Estimates for ideal, clean interfaces

[surrogate r²SCAN+rVV10] nickel(II) sulfide (02-21)/CsAgO(110) interface (remark: this method failed a lab check: work of separation): work of separation = 0.64 J m-2
[surrogate r²SCAN+rVV10] copper(100)/zinc aluminum selenide (100) interface (remark: this method failed a lab check: work of separation): work of separation = 0.82 J m-2